Estimates, from a fitted model

Columns: ML-estimated volume per atom [Å³ per atom]; ML-estimated shear modulus G [gigapascals]
V3AsSeO12 12.85, 32.2
Ce3CdInGa 28.3, 26.5
CrC6S6 22.0, 6.9
Sm2Ge0.85Si0.15B2O8 11.07, 77
AgH22C10N2F2 9.02, 4.70
SmTa12Os4 17.68, 92
AlSb3O6 15.16, 28.5
K2Te5 37.2, 9.0
IrH15PtBr5N5 12.93, 9.6
Tb2FeO4 13.33, 56
Ca6Fe6H11N2O13 10.67, 32.7
Cs2Li2PtN4C4O 19.64, 10.6
Sr3V2Cu5Si9O31 12.40, 45.5
CeAs2N2O8 15.80, 18.9
LiCu0.9Mn0.1AsO4 11.18, 41.5
CuTa2O6 11.36, 79
BaNi(CO3)2 11.96, 33.3
VRhSe 15.40, 53
P8H8Se16I4ClO4 23.6, 6.8
Cu6Ge2S7 18.02, 33.3
KSbTe2 (R-3m, rhombohedral) 35.4, 14.8
Zn0.2Ca0.8O 13.04, 70
ZnAsH5C4N2O4 11.18, 9.6
Ag8H4F4I2Ti 16.65, 10.7
TlBO3 11.39, 45.6
LiMgSnF 16.55, 25.9
CdGeS0.1As1.9 24.7, 28.3
K2SrSi2S6 25.5, 13.3
SrSnS4Ag2 23.6, 15.8
SrCrLu2O7 13.46, 49.2
Cs2ZnCd2GeS6 27.8, 13.7
Rb2Cd2PdBr8 31.9, 7.2